Machine-learning estimates, not calculations

| formula | theory | remark | interface separation energy [J/m2] |
|---|---|---|---|
| P6$_3$/mcm Hf$_5$Ge$_3$(10$\bar{1}$0)/P6$_3$/mmc molybdenum disulfide (0001) interface | surrogate r²SCAN+rVV10 | this method failed a lab check: work of separation | 1.91 |
| P6$_3$/mmc zinc(0001)/Im$\bar{3}$m niobium(100) interface | surrogate r²SCAN+rVV10 | - | 3.1 |
| R$\bar{3}$c gallium oxide (01$\bar{1}$2)/I4$_1$/a calcium molybdate (001) interface | surrogate r²SCAN+rVV10 | - | 1.61 |
| Pm$\bar{3}$m Ti$_3$AlC(100)/Fm$\bar{3}$m yttrium phosphide (100) interface | surrogate r²SCAN+rVV10 | - | 3.13 |
| I4/m Ti$_5$Te$_4$(110)/Pnma BaCu$_2$S$_2$(001) interface | surrogate r²SCAN+rVV10 | this method failed a lab check: work of separation | 0.93 |
| Pm$\bar{3}$m lead titanate (110)/Pm$\bar{3}$m rubidium germanium iodide (110) interface | surrogate r²SCAN+rVV10 | - | 0.28 |
| Fm$\bar{3}$m lanthanum monoselenide (100)/Fm$\bar{3}$m thorium(111) interface | surrogate r²SCAN+rVV10 | - | 1.32 |
| R$\bar{3}$m diyttrium carbide (10$\bar{1}$4)/Imm2 Cu$_2$SnTe$_3$(010) interface | surrogate r²SCAN+rVV10 | - | 2 |
| Fm$\bar{3}$m nickel(111)/R$\bar{3}$m Ti$_8$C$_5$(01$\bar{1}$2) interface | surrogate r²SCAN+rVV10 | - | 3.87 |
| Pm$\bar{3}$m LuMg(110)/I4/mcm Zr$_2$Ni(101) interface | surrogate r²SCAN+rVV10 | - | 2.7 |
| P4/mmm CoPt(100)/C2/m tantalum ditelluride (20$\bar{1}$) interface | surrogate r²SCAN+rVV10 | - | 1.74 |
| F$\bar{4}$3m boron nitride (100)/Pm$\bar{3}$m potassium auride oxide (100) interface | surrogate r²SCAN+rVV10 | - | 1.42 |